These calculated values have been blurred a little, so none is exact

With approximate HSE06, we obtain for the +1 state of Cl_i in Al2O3 (corundum) a migration barrier (in all three dimensions) of 1.49 eV.

With approximate HSE06, we obtain for Ca on the Hf sublattice as a nearest neighbour of the Al_Hf substitutional defect in monoclinic HfO2 (remark: the host may rearrange around Al_Hf–Ca_Hf(-1)) a -1/-3 transition level relative to the CBM (downward) of 3.47 eV.

Calculations on the Mo_W substitutional defect as a nearest neighbour of an interstitial H atom in bulk 2H-WSe2 with approximate HSE06 yield a binding energy for Mo_W(0) + H_i(+1) → Mo_W–H_i(+1) of 0.01 eV.

Calculations on germanium migration by the vacancy mechanism in TiSi2 (Fddd) (C54, on Si's site, paired with a vacancy of Si) with approximate r2SCAN yield a migration energy (along [3 -1 0]) of 0.54 eV.

With approximate r2SCAN, we obtain for Ge(i)^0 in CaF2 (fluorite-type) a migration barrier (in all three dimensions) of 0.63 eV.

With approximate HSE06, we obtain for Hf on Si's site next to Si on N's site in beta-Si3N4 (P63/m) a binding energy when E_F lies at mid-gap of 0.22 eV.

Calculations on B on Al's site next to O on N's site in wurtzite AlN with approximate HSE06 yield an energy of the 0/-1 transition below the conduction band bottom of 0.66 eV.

With approximate HSE06, we obtain for a nearest-neighbor pair of C replacing a N atom and C in place of one B atom in hexagonal BN a binding energy (attraction positive) for C_B(+1) + C_N(-1) → C_B–C_N(0) of 2.79 eV.

Calculations on Bi substituting Si and migrating via a Si vacancy, q = -1 in SiC (F-43m) (3C, unpaired electrons: 2) with approximate r2SCAN (remark: The final single points moved r2SCAN's barrier by +0.19 eV, so it depends on the k-points, or on which electronic state a run finds; At the lowest form or the saddle a carrier is only weakly bound, and spreads over much of the supercell; In HSE06 the form with 0 unpaired electrons is 0.09 eV lower, and its own barrier is 4.93 eV) yield a migration enthalpy (in all three dimensions) of 4.75 eV.

With approximate HSE06, we obtain for the -2 state of Ca(Cd) diffusing via V(Cd) in CdTe (F-43m) (zinc-blende) an energy barrier for diffusion (excluding formation) (in all three dimensions) of 1.01 eV.

Calculations on a single Zr atom replacing Si adjacent to the Li_i defect in alpha-quartz SiO2 with approximate HSE06 yield a binding energy evaluated at the valence band's top of -0.06 eV.

Calculations on Br_int carrying total charge +1 in ZrSiO4 (I41/amd) (zircon-type) with approximate r2SCAN yield a diffusion barrier (along [0 0 1]) of 0.37 eV.